ML-r2SCAN+rVV10 gives Cr(110) on MgO(110) (rock salt structure) (remark: this method failed a lab check) a work of interfacial separation per unit area of 2.45 J/m^2.

ML-r2SCAN+rVV10 gives Y(0001) on SrF2(110) (fluorite structure) (remark: this method failed a lab check) a work of interfacial separation per unit area of 0.83 J/m^2.

ML-r2SCAN+rVV10 predicts that Mo(110) on BaWO4(001) (scheelite structure) (remark: this method failed a lab check) has a work of interfacial separation per unit area of 1.26 J/m^2.

ML-r2SCAN+rVV10 gives Bi(0001) on NbSi2(11−21) (C40 structure) (remark: this method failed a lab check) a work of interfacial separation per unit area of 1.00 J/m^2.

ML-r2SCAN+rVV10 gives Al(001) on Ni2Si(101) (Co2Si structure) (remark: this method failed a lab check) a work of interfacial separation per unit area of 3.27 J/m^2.

ML-r2SCAN+rVV10 gives TiAl(101) on TaC(110) (rock salt structure) (remark: this method failed a lab check) a work of interfacial separation per unit area of 4.55 J/m^2.

ML-r2SCAN+rVV10 gives Sr(001) on Si-ended V3Si(111) (A15 structure) (remark: this method failed a lab check) a work of interfacial separation per unit area of 1.70 J/m^2.

ML-r2SCAN+rVV10 predicts that Pb(111) on Ta-terminated Ta2N(10−11) (ε-Fe2N structure) (remark: this method failed a lab check) has a work of interfacial separation per unit area of 2.72 J/m^2.

ML-r2SCAN+rVV10 predicts that Au(001) on Ti2N(101) (anti-rutile structure) (remark: this method failed a lab check) has a work of interfacial separation per unit area of 3.22 J/m^2.

ML-r2SCAN+rVV10 predicts that Pb(001) on BeO(11−20) (wurtzite structure) (remark: this method failed a lab check) has a work of interfacial separation per unit area of 0.31 J/m^2.

ML-r2SCAN+rVV10 gives Al(111) on RhSi(001) (FeSi structure) (remark: this method failed a lab check) a work of interfacial separation per unit area of 2.39 J/m^2.

ML-r2SCAN+rVV10 gives Tl(0001) on Mo2C(101) (ζ-Fe2N structure) (remark: this method failed a lab check) a work of interfacial separation per unit area of 1.90 J/m^2.

ML-r2SCAN+rVV10 gives AgMg(110) on NbN(110) (rock salt structure) (remark: this method failed a lab check) a work of interfacial separation per unit area of 2.31 J/m^2.

ML-r2SCAN+rVV10 gives Ta(110) on HfSi2(101) (C49 structure) (remark: this method failed a lab check) a work of interfacial separation per unit area of 4.10 J/m^2.

ML-r2SCAN+rVV10 gives Ce(111) on CaF2(110) (fluorite structure) (remark: this method failed a lab check) a work of interfacial separation per unit area of 0.78 J/m^2.

ML-r2SCAN+rVV10 gives Cu(001) on KMgF3(110) (cubic perovskite structure) (remark: this method failed a lab check) a work of interfacial separation per unit area of 0.56 J/m^2.

ML-r2SCAN+rVV10 predicts that Sn(100) on CaZrO3(001) (orthorhombic perovskite structure) (remark: this method failed a lab check) has a work of interfacial separation per unit area of 0.75 J/m^2.

ML-r2SCAN+rVV10 gives Ir(111) on CoO-terminated PtCoO2(01−11) (delafossite structure) (remark: this method failed a lab check) a work of interfacial separation per unit area of 2.62 J/m^2.

ML-r2SCAN+rVV10 predicts that CuZn(110) on MgF2(100) (rutile structure) (remark: this method failed a lab check) has a work of interfacial separation per unit area of 0.27 J/m^2.

ML-r2SCAN+rVV10 predicts that Pt3Sn(111) on LiF(001) (rock salt structure) (remark: this method failed a lab check) has a work of interfacial separation per unit area of 0.41 J/m^2.

ML-r2SCAN+rVV10 predicts that Zr(0001) on MgCO3(10−14) (calcite structure) (remark: this method failed a lab check) has a work of interfacial separation per unit area of 1.19 J/m^2.

ML-r2SCAN+rVV10 gives La(001) on ReO3(110) (rhenium trioxide structure) (remark: this method failed a lab check) a work of interfacial separation per unit area of 4.42 J/m^2.

ML-r2SCAN+rVV10 gives TiAl(101) on NbB(010) (CrB structure) (remark: this method failed a lab check) a work of interfacial separation per unit area of 4.09 J/m^2.

ML-r2SCAN+rVV10 predicts that NiAl(110) on C-ended MoC(0001) (tungsten carbide structure) (remark: this method failed a lab check) has a work of interfacial separation per unit area of 5.25 J/m^2.

ML-r2SCAN+rVV10 gives Na(110) on Co-terminated CoSi(111) (FeSi structure) (remark: this method failed a lab check) a work of interfacial separation per unit area of 1.56 J/m^2.

ML-r2SCAN+rVV10 gives Ni(111) on ZrN(110) (rock salt structure) (remark: this method failed a lab check) a work of interfacial separation per unit area of 3.59 J/m^2.

ML-r2SCAN+rVV10 predicts that CuPd(110) on Nb2C(0001) (anti-CdI2 structure) (remark: this method failed a lab check) has a work of interfacial separation per unit area of 4.69 J/m^2.

ML-r2SCAN+rVV10 gives Ir(001) on Al-terminated Ti3AlC2(0001) (312 MAX structure) (remark: this method failed a lab check) a work of interfacial separation per unit area of 5.40 J/m^2.

ML-r2SCAN+rVV10 gives NiAl(110) on IrO2(101) (rutile structure) (remark: this method failed a lab check) a work of interfacial separation per unit area of 3.06 J/m^2.

ML-r2SCAN+rVV10 gives Cu3Au(111) on ZrO2(111) (baddeleyite structure) (remark: this method failed a lab check) a work of interfacial separation per unit area of 0.88 J/m^2.

ML-r2SCAN+rVV10 predicts that Au(111) on Ti2N(110) (anti-rutile structure) (remark: this method failed a lab check) has a work of interfacial separation per unit area of 3.36 J/m^2.

ML-r2SCAN+rVV10 gives Ta(110) on GeO2(100) (rutile structure) (remark: this method failed a lab check) a work of interfacial separation per unit area of 3.90 J/m^2.